Machine-learning estimates, not calculations

4H-SiC, Ti_Si–Na_i complex by ML-HSE06 -> binding energy (energy released on pairing) for p-type limit, EF = Ev 0.35 eV
gallium nitride (GaN), Si_Ga–Co_i complex by ML-predicted HSE06 -> binding energy (energy released on pairing) for Si_Ga^+ + Co_i^+ + 2 e⁻ ⇌ (Si_Ga-Co_i)^0 -0.5 eV
m-HfO2, B_Hf–Mg_Hf complex by ML-HSE06 -> binding energy (energy released on pairing) for B_Hf^+ + Mg_Hf^0 ⇌ (B_Hf-Mg_Hf)^+ 1.53 eV
theta-Al2O3, S_O–Ta_Al complex by surrogate HSE06 -> binding energy (energy released on pairing) for S_O^0 + Ta_Al^2- ⇌ (S_O-Ta_Al)^2- 0.81 eV
β-Si3N4 [P63/m, #176], Sc_Si–V_Si complex by surrogate HSE06 -> binding energy (energy released on pairing) for neutral defects 1.75 eV
Si, Bi_Si–Pd_Si complex by estimated HSE06 -> binding energy (energy released on pairing) for Bi_Si^+ + Pd_Si^0 ⇌ (Bi_Si-Pd_Si)^+ 0.22 eV
rhombohedral LaAlO3, Na_Al–O_i complex by ML-HSE06 -> binding energy (energy released on pairing) for Na_Al^0 + O_i^0 ⇌ (Na_Al-O_i)^0 1.2 eV
bixbyite In2O3 [Ia-3], C on O's site next to Sr on In's site by ML-HSE06 -> binding energy (energy released on pairing) for EF = Ev + Eg/2 2.97 eV
β-Ga2O3 [C2/m], Mg on Ga's site next to interstitial vanadium (V, which isn't a vacancy) by surrogate HSE06 -> binding energy (energy released on pairing) for neutral defects 3.85 eV
aluminum arsenide (AlAs), Li_Al–Be_i complex by estimated HSE06 -> binding energy (energy released on pairing) for EF = Ev + Eg/2 2.39 eV
hafnium zirconium oxide (HfZrO4) [Pc, #7], Ga_Zr–Ti_Zr complex, chemically ordered alloy by ML-predicted HSE06 -> binding energy (energy released on pairing) for Ga_Zr^- + Ti_Zr^- ⇌ (Ga_Zr-Ti_Zr)^2- -0.05 eV
wurtzite AlN [P63mc], N on Al's site next to interstitial N by ML-estimated HSE06 -> binding energy (energy released on pairing) for neutral defects 3.72 eV
zinc oxide (ZnO), Hf_Zn–Sn_Zn complex by ML-estimated HSE06 -> binding energy (energy released on pairing) for n-type limit, EF = Ec 0.03 eV
2H-MoS2 [P63/mmc], Ca on Mo's site next to Ta on Mo's site by ML-predicted HSE06 -> binding energy (energy released on pairing) for Ca_Mo^0 + Ta_Mo^- + h⁺ ⇌ (Ca_Mo-Ta_Mo)^0 0.46 eV
rutile GeO2 [P42/mnm, #136], C_O–N_i complex by surrogate HSE06 -> binding energy (energy released on pairing) for n-type limit, EF = Ec -0.05 eV
C [Fd-3m], interstitial Mn next to interstitial Ni by ML-predicted HSE06 -> binding energy (energy released on pairing) for Mn_i^0 + Ni_i^- ⇌ (Mn_i-Ni_i)^- 2.55 eV